Machine-learning estimates, not calculations

| Compound | Theory | Remark | Work of separation [J/m²] |
|---|---|---|---|
| TaSi2(0001) on YGe(010) | estimated r2SCAN+rVV10 | - | 2.87 |
| P63/mmc VP(10-10) on Pna21 BeSiN2(010) | estimated r2SCAN+rVV10 | this method failed a lab check: work of separation | 1.2 |
| hexagonal GaN(10-10) on Li2PdO2(001) | estimated r2SCAN+rVV10 | - | 0.86 |
| cubic TaN(100) on ZrSiO4(110) | estimated r2SCAN+rVV10 | this method failed a lab check: work of separation | 1.43 |